ML-hybrid DFT (HSE06) gives tetragonal Ca4Sn4Te7Se(001) surface in P4mm (from the bulk band edges) an ionization potential of 4.31 eV.
ML-hybrid DFT (HSE06) gives trigonal RbNa5As2(11-20) surface in P3m1 (from the bulk band edges) an ionization potential of 2.82 eV.
ML-hybrid DFT (HSE06) gives triclinic MnAlW2O8(010) surface in P-1 (from the bulk band edges) an ionization potential of 5.54 eV.
ML-DFT (r2SCAN) predicts that monoclinic CuZn2O3(100) surface in Pm (from the bulk band edges) has an ionization potential of 5.29 eV.
ML-hybrid DFT (HSE06) predicts that triclinic Li2WO4·8H2O(111) surface in P-1 (from the bulk band edges) has an ionization potential of 7.49 eV.
ML-r2SCAN+U gives monoclinic Pt2C2O7(11-1) surface in C2/m (from the bulk band edges) an ionization potential of 6.91 eV.
ML-DFT (r2SCAN) gives the (10-11) surface of KInSe2 in R-3m (from the bulk band edges) an ionization potential of 4.86 eV.
ML-r2SCAN+U gives tetragonal Zn2MnO4(110) surface in I4_1/acd (from the bulk band edges) an ionization potential of 6.48 eV.
ML-r2SCAN+U predicts that the (001) surface of CaCoV2O7 in P-1 (from the bulk band edges) has an ionization potential of 6.87 eV.
ML-hybrid DFT (HSE06) predicts that triclinic Bi2TeO5(3-10) surface in P1 (from the bulk band edges) has an ionization potential of 6.01 eV.
ML-r2SCAN+U gives rhombohedral CdCu2(PO4)2(01-12) surface in R-3 (from the bulk band edges) an ionization potential of 7.36 eV.
ML-hybrid DFT (HSE06) predicts that the (100) surface of CdBe3Te4 in P-43m (from the bulk band edges) has an ionization potential of 5.44 eV.